Machine-learning estimates, not calculations

ML-r2SCAN+rVV10 predicts that P63/m Ti3Se4(10-10) on Pnma TiSi(110) has a work of separation of 1.7 J/m². ML-r2SCAN+rVV10 predicts that a cubic La(110)/CoSn(20-21) stack has a work of separation of 2.7 J/m². ML-r2SCAN+rVV10 gives an YbHg(100)/Cs2PbCl6(110) stack (remark: this method failed a lab check: work of separation) a work of separation of 2.9 J/m². ML-r2SCAN+rVV10 predicts that a PrCd(110)/Bi(0001) stack has a work of separation of 1.2 J/m². ML-r2SCAN+rVV10 predicts that a ScGe(001)/ZrSi2(001) stack has a work of separation of 2 J/m². ML-r2SCAN+rVV10 gives Cmcm SrSn(111) on Pnma YScO3(100) (remark: this method failed a lab check: work of separation) a work of separation of 1.1 J/m². ML-r2SCAN+rVV10 predicts that a Bi4Se3(0001)/Cs(110) stack has a work of separation of 0.8 J/m². ML-r2SCAN+rVV10 gives a Pt3Ge2(100)/SrMg(110) stack a work of separation of 3.3 J/m². ML-r2SCAN+rVV10 gives a Fe4N(100)/Ta5N6(0001) stack a work of separation of 2.8 J/m². ML-r2SCAN+rVV10 predicts that C2/m Hf2Te(001) on Cmcm TaB(001) has a work of separation of 2.3 J/m². ML-r2SCAN+rVV10 predicts that a Fe4N(111)/Pr(0001) stack has a work of separation of 2.8 J/m². ML-r2SCAN+rVV10 gives an AlB2(10-11)/ZrTe3(001) stack a work of separation of 0.6 J/m². ML-r2SCAN+rVV10 gives a Cs2SnCl6(111)/V2MoO8(010) stack a work of separation of 0.3 J/m². ML-r2SCAN+rVV10 predicts that a CoSi(111)/Ti2GaC(0001) stack has a work of separation of 5.1 J/m². ML-r2SCAN+rVV10 gives P-6m2 TaN(10-11) on Pm-3m ScPt3(111) a work of separation of 4.6 J/m². ML-r2SCAN+rVV10 predicts that a RhSi(110)/BaAu2P4(001) stack (remark: this method failed a lab check: work of separation) has a work of separation of 1.8 J/m². ML-r2SCAN+rVV10 predicts that a Ni2Si(101)/Nb(110) stack has a work of separation of 4.5 J/m². ML-r2SCAN+rVV10 gives a ZrAl3(101)/Ti2O(01-11) stack a work of separation of 2.6 J/m². ML-r2SCAN+rVV10 gives a BaZnOS(011)/InSe(0001) (P-6m2) stack a work of separation of 0.4 J/m². ML-r2SCAN+rVV10 predicts that a ZnO(0001)A/AlN(0001)A stack has a work of separation of 3.3 J/m². ML-r2SCAN+rVV10 predicts that F-43m ZnTe(110) on Fd-3m CoCr2O4(110) has a work of separation of 1.1 J/m². ML-r2SCAN+rVV10 gives a rhombohedral LaAlO3(01-12)/Bi2SiO5(110) stack a work of separation of 1.6 J/m². ML-r2SCAN+rVV10 gives a Cu(111)/GeF2(011) stack (remark: this method failed a lab check: work of separation) a work of separation of 0.6 J/m². ML-r2SCAN+rVV10 predicts that a TlCl(100)/Ta3N5(110) stack has a work of separation of 0.5 J/m². ML-r2SCAN+rVV10 predicts that a BaAgP(10-12)/InPS4(100) stack has a work of separation of 0.9 J/m². ML-r2SCAN+rVV10 predicts that an InGaO3(0001)/GeS(100) stack has a work of separation of 0.3 J/m². ML-r2SCAN+rVV10 gives a WC(10-11)/LaH2(111) stack a work of separation of 2.5 J/m². ML-r2SCAN+rVV10 gives P63/mmc PtSb(10-10) on P6/mmm LaGa2(0001) a work of separation of 2.3 J/m². ML-r2SCAN+rVV10 predicts that a Cu3VS4(110)/La2Zr2O7(110) stack has a work of separation of 0.8 J/m². ML-r2SCAN+rVV10 predicts that a LaRh(010)/NbRh3(100) stack has a work of separation of 2.9 J/m². ML-r2SCAN+rVV10 gives the La(001)/fluorite-structured SrF2(110) interface (remark: this method failed a lab check: a work of adhesion's change between two substrates) a work of separation of 0.7 J/m². ML-r2SCAN+rVV10 gives a LaB6(111)/ε-GaSe(0001) stack (remark: this method failed a lab check: work of separation) a work of separation of 0.3 J/m².